ML estimates for possibly hypothetical materials (not simulated directly):

Calculations on Gd3InO (Pm-3m) with ML-r²SCAN yield a spectral reflectance R(λ) at 550 nm of 55.1 %.